triclinic Pt₃CTe (P1̄, triclinic), (001) surface by ML-r2SCAN+rVV10 → vacuum work function 4.55 eV